Approximate values: calculated results with some random noise added.

The short answer is that the approximate DFT-r2SCAN impurity energy in bulk Si0.5Ge0.5 relative to bulk silicon for As in place of Ge or Si at the interface of Si0.5Ge0.5 on Si(001) (1.69×10¹⁴ per cm²) (remark: the alloy is an ordered stand-in) is 0.01 eV.
Modelling iron hopping between interstitial positions in HfO2 (hafnia) (Pca21, polar orthorhombic, q = 0, unpaired electrons: 2) with approximate DFT-r2SCAN, one finds that the upper-bound migration barrier for 3D percolation is about 3.62 eV.
Based on approximate DFT-r2SCAN, the E_rel (lowest found at r = 3.56 Å, q = -2, zero at the nearest pair) for the magnesium–tin complex (Mg_C–Sn_C) in cubic diamond (carbon) is estimated at 0.7 eV.
Q: What is the approximate DFT-r2SCAN formation energy ΔE_f per vacancy for Nb migration by the vacancy mechanism in Pt (Fm-3m, fcc, on Pt's site, paired with a vacancy of Pt) (remark: The lowest form has the vacancy as far from the guest as the definition allows, so they may repel, and be kept together only by the definition)? A: about 0.73 eV.
The approximate DFT-r2SCAN functional places the transition level ε(2-/0) measured from the VBM for N on O's site next to interstitial H in monoclinic ZrO2 (P21/c) at 3.42 eV.
[approximate DFT-r2SCAN] The segregation energy from bulk Si0.25Ge0.75 for substitutional Bi on Ge or Si sites at the Ge/Si0.25Ge0.75(001) interface (0.79 × 10¹⁴ atoms per square centimeter) (remark: the alloy is an ordered stand-in) is about 0.0 eV.
For a Σ17(530) GB in Cu with C occupying interstitial position 1, the segregation energy normalized by the number of defects expected from approximate r2SCAN (Ansatz, on a learned potential's structure, mesh ang: 32) is about -1.4 eV.
Approximate r2SCAN with HSE06 band edges p-type SBH for Mg2La in contact with ZnO(10-10) (remark: this method failed its lab check): 2.5 eV.
Within the approximate r2SCAN+rVV10 with HSE06 band edges approximation, the E_c(Ag3AsS4) - E_c(La2SiO5) for La2SiO5(10-1) [P21/c] covered by Ag3AsS4(010) [Pmn21] takes the value about -3.0 eV.
The upper-bound migration barrier for 3D percolation that approximate DFT-r2SCAN assigns to Ta migration by the interstitial mechanism in HfO2 (Pca21, polar orthorhombic, charge +5) is about 3.69 eV.
Evaluating the E(impurity at interface) − E(impurity in bulk Ge) for the Ge/Si(001) heterojunction with Cu incorporated interstitially at the interface (1.69 × 10¹⁴ atoms per square centimeter) (remark: another sort of site lies lower) with approximate DFT-r2SCAN gives -0.6 eV.
The approximate DFT-r2SCAN number for the metastable transition level ε(+/2+) measured from the VBM of the vacancy–vacancy complex (V_O–V_O) in monoclinic gallium(III) oxide is 2.14 eV.
If approximate DFT-r2SCAN is used for Ti3V/a-HfO2 (remark: a learned potential made the glass), the resulting work of adhesion W_ad for rigid separation is 4.27 J/m².
Within the approximate DFT-r2SCAN approximation, the migration energy barrier along the [0 0 1] direction for Na migration by the interstitial mechanism in GeO2 (P3121, α-quartz, charge +1) (remark: 1 of the search's elastic bands or relaxations gave no result, which could hide a lower path) takes the value 0.03 eV.
